# Properties predicted by machine learning for real and hypothetical materials

We ran ML-r²SCAN on Y2Mg3Pd2 (I-4m2) and found that its E_f is -0.5 eV/atom.